Estimates for ideal, clean interfaces

[ML-estimated r2SCAN+rVV10] Bi2Te2Se (0001) [R-3m] with a NdTe (100) [Fm-3m] overlayer (remark: this method failed a lab check: work of separation): work of separation = 0.5 J/m²
[ML-estimated r2SCAN+rVV10] ZnSb (100) [Pbca] with a ZnAl2O4 (100) [Fd-3m] overlayer: work of separation = 1.24 J/m²
[ML-estimated r2SCAN+rVV10] Mo3Ge (100) [Pm-3n] with a W2C (111) [Pbcn] overlayer: work of separation = 4.81 J/m²
[ML-estimated r2SCAN+rVV10] Fm-3m LaSe(100) on Pmc21 AlGaN2(010) [wurtzite (10-10)] (remark: this method failed a lab check: work of separation): work of separation = 1.47 J/m²